Surrogate-model predictions

Q: What does ML-HSE06 give for the nearest-neighbour configuration of the Cl interstitial and interstitial Mn in diamond cubic Si (space group Fd-3m) (remark: shallow levels aren't counted)?
A: The ε(+1/0) above the valence band maximum is 0.75 eV.

Task: estimate the ML-estimated HSE06 result for a Na_i interstitial beside Na in place of one In atom in bixbyite In2O3.
Answer: binding energy in the neutral charge state 2.66 eV

Q: What does ML-predicted HSE06 give for a complex of Mn on the W site and a Re_W substitution in 2H-WSe2?
A: The energy released by the reaction Mn_W(+1) + Re_W(+1) → Mn_W–Re_W(+2) is -0.48 eV.

Q: What does ML-estimated HSE06 give for Ti on Zr's site next to interstitial Be in monoclinic ZrO2 (space group P21/c) (remark: shallow levels aren't counted)?
A: The thermodynamic +1/0 level above the valence band is 4.46 eV.